Properties predicted by machine learning for known or invented materials

compound  symmetry  theory  remark  result
TaCl2 homobilayer  -  ML-r2SCAN+rVV10  this method failed a lab check  work of separation 0.24 J/m²
LuHCl homobilayer  -  ML-r2SCAN+rVV10  this method failed a lab check  work of separation 0.24 J/m²
Ba2In2MgP8Sn  Pc  ML-DFT (r2SCAN)  -  bulk modulus 48 GPa
Br in the Ti matrix (T = 650 K)  -  ML-DFT (r2SCAN)  -  free energy of segregation to grain boundaries -0.5 eV